Machine-learning estimates, not calculations

Rb2Se (111) [Fm-3m]/Ta3N5 (110) [Cmcm] junction by estimated r2SCAN+rVV10 => work of separation per unit area 0.61 J/m²
Pt3Sn (111) on B-terminated TaB2 (0001) by estimated r2SCAN+rVV10 (remark: this method has passed no lab check, and failed one on pairs that react) => interface separation energy 2.67 J/m²
LaMg (100) [Pm-3m]/LaH2 (110) [Fm-3m] junction by estimated r2SCAN+rVV10 => work of separation per unit area 1.4 J/m²
InVO4 (010) [Cmcm]/BaPdS2 (010) [Cmcm] junction by estimated r2SCAN+rVV10 => work of separation per unit area 1.1 J/m²